crystal	symmetry	functional	⟨ωph⟩ [1/cm]
Cd2CuTeO6	P-1	ML-DFT (r2SCAN)	331
Cd2Li3SbO6	#12	ML-r2SCAN+U	310
Sr6Te5S	P42/mnm	ML-r2SCAN+rVV10	105
AlNaFr2F6	#225	ML-DFT (r2SCAN)	239
La2Fe15Co2Ge2B	P1	ML-DFT (r2SCAN)	197
GeMo12W3O32	#121	ML-DFT (r2SCAN)	400
RbAgTeS4	#82	ML-DFT (r2SCAN)	154
AlGaSe3	#36	ML-r2SCAN+rVV10	178
Ba3Mg4Ta2Nb2S9O8	P-3c1	ML-r2SCAN+U	272
Fe2MgNi3O8	#166	ML-r2SCAN+U	365
FrCr5S8	C2/m	ML-DFT (r2SCAN)	238
Cd3SbCl2Br	#6	ML-r2SCAN+rVV10	113
W2ZnS4	#227	ML-DFT (r2SCAN)	249
BaGe3B4O12	#5	ML-r2SCAN+U	540
Li4Sr2Sb2O11	#2	ML-DFT (r2SCAN)	364
SrNiMo2O8	#12	ML-r2SCAN+U	367